Approximate values: calculated results with some random noise added.

With exchange and correlation described by approximate r2SCAN, the ΔE vs. main interface site (Ga site, GaAs atomic layer 8) for Sn substituting for Ga or In at the In0.5Ga0.5P/GaAs(001) interface (1.56×10¹⁴ atoms/cm²) is about 0.04 eV.
Estimated lowest energy found at a separation of 4.04 Å relative to the nearest-neighbor pair (charge state -2) for La(Hf)–N(O) in ordered Hf0.5Zr0.5O2 (Pc, chemically ordered alloy) (approximate r2SCAN): -0.34 eV.
In the approximate HSE06 description of Sc(Si)–Sc(Si) in 4H-carborundum (remark: at or just beyond a band edge in HSE06), the E_CBM - E(+1/0) is about 3.25 eV.
For N(O)–Sr(Hf) in ordered Hf0.5Zr0.5O2 (Pc, chemically ordered alloy) (remark: the host may rearrange around N_O–Sr_Hf(+3)), the approximate HSE06 E_CBM - E(+3/+2) is 4.93 eV.
The n-type SBH that approximate r2SCAN+rVV10 with HSE06 band edges assigns to ZrNCl monolayer/TiN (110) (remark: the sheet didn't stay whole; this method failed a lab check: a barrier's change between two contacts, against spectra) is about -0.38 eV.
In the case of a MoTeS/GaS heterobilayer, the conduction band offset of MoTeS with respect to GaS from approximate r2SCAN+rVV10 with HSE06 band edges is about -0.97 eV.
Approximate r2SCAN rigid work of separation for largely disordered Zr3Au/HfO2, with 7 O/nm² at the interface (remark: a learned potential made the glass): about 3.3 J m-2.
Result for B(Si)–F(O) in hafnon (hafnium(IV) silicate) (remark: the host may rearrange around F_O(-1)), approximate HSE06 level, binding energy of the complex (energy released on pairing) for (B(Si)-F(O))⁻² formed from B(Si)⁻¹ + F(O)⁻¹: about 0.1 eV.
We consider Be(Ga)–Ca(Ga) in monoclinic gallium sesquioxide, for which the approximate HSE06 binding energy of the complex (energy released on pairing) for neutral defects is 1.51 eV.
Question: For Si0.5Ge0.5 on (110) Si with Mg substitution for either Ge or Si at the interface (1.19×10¹⁴ atoms/cm²) (remark: another sort of site lies lower; the alloy is an ordered stand-in), what is the interface segregation energy E_seg with respect to bulk Si in approximate HSE06? Answer: about -0.50 eV.
[approximate PBE0] The E(+3/+2) - E_VBM for Hf(In)–V(O) in bixbyite diindium trioxide is 2.5 eV.
The short answer is that the approximate r2SCAN migration energy in the (0 0 1) plane for Mo(i) diffusion in wurtzite gallium mononitride (P63mc, 2+ charge state, unpaired electrons: 2) is about 1.59 eV.
